ML estimates for materials that may not exist (not simulated directly):

## Ag2CuTaS4 in P-42m, No. 111, (001) surface
ML-r2SCAN results
surface energy σ: 0.40 J m-2

## ScTaO4 in Cmmm, interstitial H
ML-HSE06 results
remark: further charges may be stable
(+1/0) charge transition level above the VBM: 3.99 eV

## LaMg3ZnB27 in Cm
ML-r2SCAN results
shear modulus G: 141 GPa

## amorphous Sn20Ge10Te27S43
an ML model of a learned potential results
volumetric mass density: 4.38 g/cm3

## amorphous Sn37Al36N27 oxide
ML-r²SCAN with HSE06's shift results
remark: a learned potential made the glass; this method failed a lab check
predicted optical band gap (Tauc): 3.54 eV

## single-layer HfS2 in contact with Co(0001)
ML-r²SCAN+rVV10 results
work of separation without relaxation: 1.17 J m-2

## SrZr2O5 in Cmcm, (001) surface
ML-r2SCAN results
surface energy σ: 0.97 J m-2

## Mo3Bi in Pmma, No. 51, (201) surface
ML-PBEsol results
vacuum work function: 4.23 eV